# Machine-learning estimates (not calculations)

## cubic Cs2TeBr6 (111)/cubic BAs (110)
ML-r2SCAN+rVV10 results
remark: this method failed a lab check
work of separation: 0.2 J/m^2